| formula | space group | functional | formation enthalpy [eV atom⁻¹] |
|---|---|---|---|
| ThRu4Al2As10 | C2/m, no. 12 | ML-DFT-r2SCAN | -0.58 |
| SbIn2Te3 | P-3m1, no. 164 | ML-r²SCAN+rVV10 | -0.26 |
| Nd16CuSiAgO29 | Fdd2, no. 43 | ML-r²SCAN+U | -3.35 |
| Ti4In2CO | P-3m1 | ML-DFT-r2SCAN | -1.12 |
| C15H18N2O4 | P-1, no. 2 | ML-r²SCAN+rVV10 | -0.25 |
| CsCl2F | R3m, no. 160 | ML-r²SCAN+rVV10 | -1.64 |
| Ag16Sn7IrSe8S16 | Fmm2, no. 42 | ML-r²SCAN+rVV10 | -0.26 |
| La3Y15Zn2Au6 | P4/mmm, no. 123 | ML-DFT-r2SCAN | -0.47 |